| compound | method | remark | result |
|---|---|---|---|
| Gd2O3 (110)/ZnSnAs2 (110) stack | ML-r²SCAN+rVV10 | - | shortest distance across 1.9 Å |
| YB-terminated aluminium diboride-type YB2 (11−21) with a CuAu (101) overlayer | ML-r²SCAN+rVV10 | this method failed a lab check | contact angle 9 degrees |